# Surrogate-model predictions for materials that may not exist

Sn₂₃Ti₃Li₂ [No. 99], (117) surface by ML-RPBE -> adsorption energy of N by RPBE -0.34 eV
Th₅Si₃N [No. 193], (112̄2) surface by an ML model of the study of adsorption in HSE06+D4 (starting from r²SCAN+rVV10's structures) -> adsorption energy of H by HSE06+D4 -1.11 eV
VFeO₄ [No. 113], (100) surface by ML-r²SCAN -> adsorption energy of H by r2SCAN -1.07 eV
Nb12GaC3 [P1], (011) surface by ML-BEEF-vdW, on RPBE's structures -> adsorption energy of O by BEEF-vdW -2.66 eV
NbLiNaO₅ [No. 57], (100) surface by ML-r²SCAN -> adsorption energy of O by r2SCAN 2.72 eV
Hg3ZnSe4 [P-43m], (310) surface by an ML model of the study of adsorption in HSE06+D4 (starting from r²SCAN+rVV10's structures) -> adsorption energy of O by HSE06+D4 2.33 eV
CaY2FeSe5 [I4/mcm], (112) surface by ML-RPBE -> adsorption energy of CO by RPBE -0.61 eV
Cs₃P₂Br₉ [No. 164], (011̄2) surface by ML-r²SCAN -> adsorption energy of OH by r2SCAN 0.91 eV
LaNi5Ge2 [Immm], (001) surface by ML-r²SCAN -> adsorption energy of H by r2SCAN -0.71 eV
Y2BiTe [P63/mmc], (10-10) surface by an ML model of the study of adsorption in HSE06 (starting from r²SCAN's structures) -> adsorption energy of NH3 by HSE06 -1.10 eV
In₆AuRh [No. 65], (151) surface by ML-RPBE -> adsorption energy of S by RPBE -0.60 eV
GaIn₃Al₄Sb₆As₂ [No. 115], (112) surface by an ML model of the study of adsorption in HSE06 (starting from r²SCAN's structures) -> adsorption energy of H by HSE06 0.34 eV